Calculated results with some random noise added

Task: estimate the approximate HSE06 result for Be on Si's site next to Ga on Si's site in 4H-SiC (remark: Be_Si–Ga_Si(+1) may not be converged; at or just beyond a band edge in HSE06).
Answer: +1/0 level relative to the VBM -0.57 eV

Task: estimate the approximate HSE06 result for the nearest-neighbour pair of Sn occupying one In site and the P-on-In substitution in zinc-blende InP (F-43m).
Answer: energy of the +3/+2 transition above the valence band top 0.46 eV

Task: estimate the approximate HSE06 result for the Si_Hf-Ta_Hf pair in monoclinic HfO2 (P21/c) (remark: some electrons of Si_Hf–Ta_Hf(-2) may be the host's own; some electrons of Si_Hf–Ta_Hf(-3) may be the host's own).
Answer: thermodynamic charge transition level (-2/-3) from the valence band 4.85 eV

Task: estimate the approximate HSE06 result for a Se_Si substitution next to Sn at a Si site in silicon.
Answer: ε(+2/+1) − E_V 0.86 eV

Q: What does approximate HSE06 give for a complex of substitutional Zn on the Al sublattice and an extra, interstitial H atom in α-Al2O3?
A: The ε(0/-2) − E_V is 5.74 eV.

Task: estimate the approximate HSE06 result for Ge on Si's site next to a vacancy of Si in α-quartz SiO2 (remark: a lower state of Ge_Si–v_Si(+1) may be missing; Ge_Si–v_Si can rearrange into a lower defect).
Answer: location of ε(+1/0) above the valence band edge 1.66 eV

Q: What does approximate HSE06 give for the 1NN complex of the N vacancy with a single O atom replacing N in cubic BN (remark: O_N–v_N can rearrange into a lower defect)?
A: The transition level above valence band (+2/0) is 2.97 eV.

Task: estimate the approximate HSE06 result for the nearest-neighbour pair of Hf substituting for Zr and H at an interstitial site in monoclinic ZrO2.
Answer: +1/-1 charge-state transition energy above the VBM 4.19 eV

Q: What does approximate HSE06 give for the nearest-neighbour pair of a single Sn atom replacing C and P substituting for C in C (Fd-3m) (remark: P_C–Sn_C(-1) may not be converged)?
A: The transition level above valence band (+1/-1) is 4.6 eV.

Q: What does approximate HSE06 give for a complex of Ga in place of one As atom and the As vacancy in zinc-blende GaAs (F-43m) (remark: Ga_As–v_As(-3) can rearrange into a lower defect; Ga_As–v_As can rearrange into a lower defect)?
A: The ε(-1/-3) referenced to the valence band edge is 1.61 eV.

Task: estimate the approximate HSE06 result for the Si_Sc-V_O pair in cubic Sc2O3.
Answer: position of the +1/-1 level above the VBM 4.98 eV

Q: What does approximate HSE06 give for Y on Hf's site in hafnon, HfSiO4?
A: The ε(0/-1) above the valence band maximum is 0.46 eV.

Q: What does approximate HSE06 give for the first-neighbour pair formed by a vacancy on the O sublattice and one Li atom in place of a host Zn atom in InGaZnO4 (P2/m) (an ordered alloy)?
A: The transition level above valence band (+1/-1) is 2.74 eV.